Estimates for ideal, clean interfaces

Crystal & Theory & Remark & Work of separation [J/m²] \\
\hline
I4/mcm Ta2Ni(101) on Fm-3m CaO(100) & ML-r²SCAN+rVV10 & this method failed a lab check: work of separation & 1.5 \\
SrHfO3(101) on a cubic CsPbBr3(100) substrate & ML-r²SCAN+rVV10 & - & 1.1 \\
cubic C(111) on a RbNdS2(10-11) substrate & ML-r²SCAN+rVV10 & - & 0.6 \\
MoSi2(101) on an YPtSb(110) substrate & ML-r²SCAN+rVV10 & this method failed a lab check: work of separation & 2.2 \\
Pb(111) on a NdSe(100) substrate & ML-r²SCAN+rVV10 & - & 0.9 \\
Ni3S2(21-31) on a Gd2BiO2(103) substrate & ML-r²SCAN+rVV10 & - & 1.4 \\
Ba2HfS4(001) on a CdO(100) substrate & ML-r²SCAN+rVV10 & - & 0.6 \\
RhSi(110) on a Co2MnSi(110) substrate & ML-r²SCAN+rVV10 & - & 3.5 \\
Cmcm ScGe2(021) on P6422 TaSi2(0001) & ML-r²SCAN+rVV10 & - & 2.7 \\
Pmmn Cu3Ge(001) on P-6m2 TaN(11-20) & ML-r²SCAN+rVV10 & - & 3 \\
Ta2C(01-11) on an ErMg(110) substrate & ML-r²SCAN+rVV10 & - & 2.8 \\
Os(0001) on a cubic GeTe(110) substrate & ML-r²SCAN+rVV10 & this method failed a lab check: work of separation & 2.3 \\
Sr4P2O(001) on a SiO2(100) (I-42d) substrate & ML-r²SCAN+rVV10 & - & 2 \\
Rh(111) on a trigonal SiO2(10-11) substrate & ML-r²SCAN+rVV10 & this method failed a lab check: work of separation & 2.3 \\
P63/mcm Hf5Al3N(10-10) on Pm-3m YPd3(100) & ML-r²SCAN+rVV10 & - & 4.1 \\
BaHfN2(001) on a monoclinic HfZrO4(001) [ferroelectric hafnia (100)] substrate & ML-r²SCAN+rVV10 & - & 0.9 \\